ML estimates for possibly hypothetical materials (not simulated directly)

| crystal | symmetry | method | permittivity at 633 nm (ε1) |
|---|---|---|---|
| CrCoGa2 | Cmmm, #65 | ML-r2SCAN | 4.5 |
| Al2Fe5Cu2AgPd | Cmmm | ML-r2SCAN | -6.7 |
| MgTi4GaSb2 | P-6m2, #187 | ML-r2SCAN | 2.5 |
| NiCuSi2 | Pmmm, #47 | ML-r2SCAN | -2.7 |
| Sr25La5Ti12Au18 | I4mm, #107 | ML-r2SCAN | -4.6 |
| YRh2Cu3 | P6/mmm, #191 | ML-r2SCAN | -5.8 |
| La2PdZn5 | Cmcm, #63 | ML-r2SCAN | -10.3 |
| Sc4Cu4GeAs | Cmmm, #65 | ML-r2SCAN | 2.3 |
| La2Ag2Zn | P4/mbm, #127 | ML-r2SCAN | -7.7 |
| YNb2Ru5V2 | R-3m, #166 | ML-r2SCAN | 9.3 |
| Ba2Ga5Al3 | P-4m2, #115 | ML-r2SCAN | 1.9 |
| LaY2Cu4Sr2 | C2/m | ML-r2SCAN | -7.5 |